Machine-learning estimates, not calculations

[ML-estimated hybrid DFT (HSE06)] monoclinic HfO2 [P21/c], Al on Hf's site next to B on Hf's site (remark: shallow levels aren't counted): transition level ε(2+/+) measured from the VBM = 0.54 eV
[ML-estimated hybrid DFT (HSE06)] monoclinic Ga₂O₃, C_O–N_O center (remark: shallow levels aren't counted): transition level ε(+/-) measured from the VBM = 3.03 eV
[estimated hybrid DFT (HSE06)] zincblende GaSb [F-43m], La_Ga–Zn_Ga center (remark: shallow levels aren't counted): transition level ε(0/-) measured from the VBM = 0.07 eV
[estimated hybrid DFT (HSE06)] theta-Al2O3 [C2/m], As on O's site next to Ga on Al's site (remark: shallow levels aren't counted): transition level ε(0/-) measured from the VBM = 3.15 eV